Estimates from a network trained on simulations

Within ML-RPBE, a (10$\bar{1}$)-oriented surface of monoclinic CdPtGe$_2$ (P2$_1$/m) is found to have an energy of adsorption of CO (GGA-RPBE) of -0.4 eV.
monoclinic C$_{10}$H$_{19}$F$_2$N$_5$O$_2$ (P2$_1$) was studied in ML-r²SCAN+rVV10, where its E$_{form}$ equals -0.4 eV per atom.
MgRh on CdSe(10-10) was studied in ML-DFT (r2SCAN), where its energy per unit interface area equals 0.0 J m⁻².
A (121)-oriented surface of orthorhombic ScV$_6$Ga$_6$ (Immm) was studied in ML-DFT (r2SCAN), where its E$_{surf}$ equals 1.9 J m⁻².
Within ML-r²SCAN+rVV10 with HSE06 band edges, the rhombohedral perovskite-type LaAlO$_3$ (11$\bar{2}$0)/Ru (0001) interface is found to have an n-SBH of 1.8 eV.
the Pt$_3$Sn/GaAs (100) metal-semiconductor junction was studied in ML-r²SCAN with HSE06 band edges (remark: this method failed a lab check), where its n-SBH equals 0.7 eV.
A (10$\bar{1}$1)-oriented surface of trigonal BiSeI (P321) was studied in ML-DFT (r2SCAN), where its E$_{surf}$ equals 0.1 J m⁻².
Within ML-DFT (r2SCAN), the Zr$_2$Co/Ge (100) metal-semiconductor junction is found to have an energy per unit interface area of -0.5 J m⁻².
Within ML-r²SCAN+rVV10, BeSnSb2 (I-42d) (remark: without LO-TO splitting) is found to have a highest phonon wavenumber at q = 0 (without LO–TO splitting) of 499 cm⁻¹.
Within ML-hybrid DFT (HSE06), rhombohedral MgCuFe$_4$O$_8$ (R3m) is found to have a high-frequency dielectric constant ε$_∞$ of 5.0.
Pd4AgGa (Cmmm) was studied in ML-hybrid DFT (HSE06), where its predicted band gap E$_g$ equals 0.0 eV.
Within ML-r²SCAN+rVV10, P6$_3$/mmc TiSe (10$\bar{1}$0) grown on Pnma LaRhO$_3$ (110) (remark: this method failed a lab check) is found to have a work of separation of 2.3 J m⁻².